Estimated by a model fitted to DFT

With surrogate HSE06, we obtain for Ga on Ge's site next to interstitial Mn in diamond-cubic Ge (Fd-3m) (remark: shallow levels aren't counted) a transition level above valence band (+1/0) of 0.55 eV. Calculations on a B_Si-Mg_Si pair in 4H-SiC (P6_3mc) with estimated HSE06 (remark: shallow levels aren't counted) yield a transition level below conduction band (-2/-3) of 1.15 eV. Calculations on a F_S-F_i pair in 2H-WS2 with surrogate HSE06 (remark: shallow levels aren't counted) yield a transition level above valence band (0/-1) of 1.44 eV. With estimated HSE06, we obtain for a P_Si-Sr_Si pair in α-quartz SiO2 a binding energy (positive if they attract) (P_Si(+1) + Sr_Si(0) → P_Si–Sr_Si(+1)) of 1.19 eV.